Approximate values: calculated results with some random noise added.

With exchange and correlation described by approximate r²SCAN, the metastable transition level above valence band (+1/0) for a defect pair of an O vacancy and C on the O site in ordered Hf0.5Zr0.5O2 (Pc, #7, an ordered alloy) is about 1.28 eV.
In the case of C on the O site in α-Al2O3, the metastable transition level above valence band (+1/0) from approximate PBE0 is 2.46 eV.
The predicted metastable transition level above valence band (+2/+1) for a defect pair of Nb on the Hf site and C on the O site in monoclinic HfO2, using approximate r²SCAN, is about 2.0 eV.
Turning to an Y vacancy in C-type Y2O3, the approximate PBE0 metastable transition level above valence band (-2/-3) amounts to about 2.03 eV.
The approximate HSE06 value of the metastable transition level above valence band (-1/-2) for a Ge vacancy in alpha-quartz GeO2 (remark: v_Ge can rearrange into a lower defect) is about 4.0 eV.
Note on a defect pair of La on the Hf site and F on the O site in ferroelectric orthorhombic HfO2: metastable transition level above valence band (0/-1) with approximate r²SCAN is about 4.61 eV.
For a defect pair of Mg on the Si site and F on the C site in 4H-SiC (P63mc, #186), the metastable transition level above valence band (0/-1) at the approximate r²SCAN level of theory is 1.39 eV.
The approximate HSE06 result for the metastable transition level above valence band (+5/+4) of a defect pair of H in an interstitial position and C on the O site in monoclinic HfO2 (remark: C_O–H_i(+5) may not be converged) is about 3.02 eV.
Based on approximate HSE06, the metastable transition level above valence band (-1/-2) for a defect pair of Sc on the Ti site and Sc on the Ti site in tetragonal SrTiO3 (I4/mcm, #140) (remark: sensitive to the host's soft mode; the perfect host can distort, which the reference lacks) is estimated at 0.92 eV.
The entry for a defect pair of an O vacancy and S on the O site in low quartz (SiO2) records the approximate r²SCAN metastable transition level above valence band (+1/0) as about 1.1 eV.
With approximate PBE0, the metastable transition level above valence band (-1/-2) for Sr on the Hf site in o-HfO2 (Pca21, #29) is 1.47 eV.
